LaAl$_{0.5}$Sc$_{0.5}$O$_{3}$–NaNbO$_{3}$ heterointerface grown on K$_{0.5}$Na$_{0.5}$NbO$_{3}$(001) by an ML model of a dielectric-dependent hybrid + SOC (remark: this method failed a lab check) => CBO (NaNbO$_{3}$ − LaAl$_{0.5}$Sc$_{0.5}$O$_{3}$) -3.05 eV
Pt2ZnIn (space group P4/mmm) by ML-r²SCAN => free-carrier plasma frequency 7.30 eV